# Estimates from a network trained on simulations for known or invented materials

We ran ML-r2SCAN on monoclinic sodium lithium lead oxide NaLiPbO$_{3}$ in C2/m and found that its hole effective mass is 4 m₀.